Rough figures, taken from calculations and perturbed at random

According to approximate HSE06, lanthanum replacing a zirconium atom paired with tantalum substituting for zirconium in monoclinic ZrO2 (P21/c) (remark: the host may rearrange around La_Zr–Ta_Zr(+2)) has a +2/+1 level relative to the VBM of 0.07 eV.

At the approximate HSE06 level, Si at a site normally held by C and Al on the Si sublattice on neighbouring sites in 4H-SiC (remark: Al_Si–Si_C(+5) may not be converged; Al_Si–Si_C(+4) may not be converged) shows a (+5/+4) level measured from the valence band maximum of 0.2 eV.